Calculated results with some random noise added

Crystal & Symmetry & Case & Theory & Remark & Result \\
\hline
quartz (silica) & P3₂21 & nitrogen-magnesium pair (N_O–Mg_Si) & approximate HSE06 & Mg_Si–N_O can rearrange into a lower defect; the host may rearrange around Mg_Si(0) & association energy (isolated defects minus complex) for neutral pair from neutral constituents 2.48 eV \\
2H-molybdenum disulfide & - & vacancy-oxygen pair (V_Mo–O_S) & approximate HSE06 & O_S–v_Mo(-3) may not be converged; at or just beyond a band edge in HSE06 & (3-/2-) thermodynamic transition level above the valence band edge 1.72 eV \\
tetragonal rutile tin dioxide & - & antimony-gallium pair (Sb_Sn–Ga_Sn) & approximate HSE06 & - & association energy (isolated defects minus complex) for Fermi level at the conduction band minimum 0.67 eV \\
MgO (magnesium oxide) & - & titanium-aluminum pair (Ti_Mg–Al_Mg) & approximate HSE06 & - & association energy (isolated defects minus complex) for Al_Mg (q = +1) + Ti_Mg (q = +2) -> (Al_Mg–Ti_Mg) (q = +3) -0.6 eV \\